PbTiO3/Ba0.5Pb0.5TiO3 on GdScO3(001)
functional: an ML model of a dielectric-dependent hybrid + SOC
remark: this method failed a lab check
conduction band offset ΔEc (positive if lower in the first layer): -0.09 eV